crystal & space group & system & theory & remark & result \\
\hline
HfMg4N4 & I-4 & - & ML-DFT (r2SCAN) & - & elastic shear modulus 61 GPa \\
amorphous Ta2O5-SiO2-Al2O3 (47.4 mol% Ta2O5 and 3 mol% Al2O3, balance SiO2) & - & - & ML-r2SCAN+rVV10 & a learned potential made the glass & Young's modulus (Y) 78 GPa \\
AgTeS & Pnma & (100) surface, from the bulk band edges & ML-hybrid DFT (HSE06) & - & IP 5.24 eV \\
BaMg2S3 & Pnma & Va_{S}^× defect, S-rich growth conditions & ML-DFT (r2SCAN) & - & defect formation energy 4.43 eV \\
Pt5Rh6Ru & Immm & - & ML-DFT (r2SCAN) & - & plasma frequency 6.03 eV \\
Ta4Pt2Sr & P42/mnm & (101) surface & ML-DFT (r2SCAN) & - & workfunction 3.18 eV \\
Cr6Se2S7 & Pca21 & - & ML-r2SCAN+rVV10 & - & estimated band-gap energy 0.44 eV \\
RhSr & Pm-3m & (100) surface & ML-DFT (r2SCAN) & - & surface energy per unit area 0.96 J/m2 \\